# ML estimates for possibly hypothetical materials (not first-principles results)

We ran ML-DFT-r2SCAN on the (111) Hf2RuOs surface (Fm-3m) and found that its electron work function is 3.66 eV. When InN (11-20) on a Sr3SiO5 (101) substrate is calculated with ML-r²SCAN+rVV10 (remark: this method failed a lab check), the ideal work of separation (W_sep) is 1.47 J/m². We ran ML-r²SCAN+rVV10 on K2CeSb2S6 (C2/m) (temperature: 300) and found that its average lattice thermal conductivity κL at 300 K without isotope scattering (Boltzmann transport equation, r2SCAN) is 1.36 W/mK. We ran ML-r²SCAN with hybrid band edges on a film of amorphous Nb0.9B0.1O2.4 on WS2 monolayer (remark: a learned potential made the glass; this method failed a lab check) and found that its conduction band offset (Nb0.9B0.1O2.4 relative to WS2) is -0.08 eV. We ran ML-r²SCAN+rVV10 on C10H8AgP3O2 (P2/c) and found that its electron effective mass m* is 3.5 m₀. We ran ML-r²SCAN+rVV10 on PrBr3 (10-11) on a ZnAl2Te4 (001) substrate (remark: this method failed a lab check) and found that its ideal work of separation (W_sep) is 0.34 J/m². We ran ML-HSE06 on a learned potential's paths on vacancy-mediated W self-diffusion in Zr15WO9N16 (P1) (ion charge: 2, path: the easiest) and found that its migration barrier is 3.16 eV. We ran ML-DFT-r2SCAN on CaDyMg2 (P4/mmm) (remark: 4f levels left out) and found that its predicted energy band gap is 0.00 eV. When Ti2Ga3 on InP(110) is calculated with ML-DFT-r2SCAN, the specific interfacial energy is 0.64 J/m². When Ar2Mg3Be9Se16 (Pm) is calculated with ML-r²SCAN+rVV10, the ΔHf is -0.83 eV per atom. We ran ML-HSE06 with spin-orbit coupling where it matters, over all directions on SrCd2O3 (Immm) (carriers: electrons) and found that its electron effective mass m* is 0.243 m₀. When BaZrN2 (001) deposited on K2Pt (111) is calculated with ML-r²SCAN+rVV10 with HSE06 band edges, the ΔEv (BaZrN2 relative to K2Pt) is 0.68 eV. When Zr2Ni on GaN(10-10) is calculated with ML-DFT-r2SCAN, the specific interfacial energy is -0.87 J/m². We ran ML-r²SCAN0 on Sr3GeO5 (I4/mcm) and found that its static k value is 15.9. We ran ML-PBE0 on GeF2 (Fm-3m) and found that its predicted energy band gap is 5.70 eV. When Na3(HF)2(HSeO4)(SeO4) (C2) is calculated with ML-DFT-r2SCAN, the electron effective mass m* is 0.84 m₀.